Machine-learning estimates, not calculations

[ML-predicted HSE06] monoclinic HfO2 (P21/c), extra Co atom between lattice sites in the first coordination shell of an extra F atom between lattice sites: energy released by the reaction Co_i(+3) + F_i(-1) → Co_i–F_i(+2) = 1.16 eV
[estimated HSE06] 2H-MoS2 (P63/mmc), first-neighbour pair formed by an extra F atom between lattice sites and Ga substituting for Mo: reaction energy gain for Ga_Mo(-1) + F_i(-1) → Ga_Mo–F_i(-2) = -0.13 eV
[ML-estimated HSE06] alpha-GaN, first-neighbour pair formed by the C-on-N substitution and a single N interstitial: binding energy (attraction positive) for C_N(+1) + N_i(+3) → C_N–N_i(+4) = 3.56 eV
[surrogate HSE06] wurtzite ZnO, Hf_Zn-Lu_Zn complex: energy lowering upon pairing, Hf_Zn(+2) + Lu_Zn(+1) → Hf_Zn–Lu_Zn(+3) = -0.82 eV
[ML-predicted HSE06] monoclinic ZrO2, single O interstitial and one Na atom in an interstitial position on neighbouring sites: association energy for Na_i(+1) + O_i(-2) → Na_i–O_i(-1) = 0.83 eV
[surrogate HSE06] α-Al2O3, O atom at an interstitial site beside a Be interstitial (remark: shallow levels aren't counted): thermodynamic +2/0 level above the valence band = 2.99 eV
[estimated HSE06] AlAs, Al-site B with an adjacent Al vacancy in charge state -3, zinc-blende: energy barrier for diffusion (excluding formation) = 2.18 eV
[surrogate HSE06] zinc-blende ZnTe, Li-on-Zn substitution in the first coordination shell of one Be atom in place of a host Zn atom: E_B (neutral) = 0.04 eV